Estimates, from a fitted model

# ML-estimated formation enthalpy [eV/atom]; ML-estimated average volume per atom [Å^3]; ML-estimated bulk modulus B [gigapascals]; ML-estimated melting temperature [kelvins]; ML-estimated Debye temperature θ_D [K]
GdY: -0.09 32.6 39.6 1532 196
Nb2LuCuBrO7: -2.65 14.14 90 1589 337
H$_5$V: 0.07 7.54 24.3 414 457
Gd3AlO: -1.48 22.0 83 1836 274
Cl$_4$HgI$_2$SrTe: -1.17 32.7 19.3 640 133
SrCe$_{0.95}$Eu$_{0.05}$O$_{2.975}$: -3.53 15.69 113 2180 397
Rb2NaGdCl6: -2.43 29.9 21.7 1005 200
AlCo2Cu [Pm-3m]: -0.22 11.80 160 1404 445
K1 Mn1 O2: -2.01 13.19 89 1555 475
Li(TlTe)2 [I4/mmm]: -0.49 29.8 23.9 797 117
cadmium sulphite: -1.43 13.75 52 976 288
Ca2LiClO6: -1.86 11.51 73 1064 479
Ag$_4$O$_4$PRe: -1.06 14.30 74 1169 212
Mo$_2$Se$_9$: -0.30 25.4 19.1 744 163
K5ReO6: -1.86 16.89 43.1 1126 289
CuLi$_6$O$_7$Se: -1.83 9.36 74 1143 564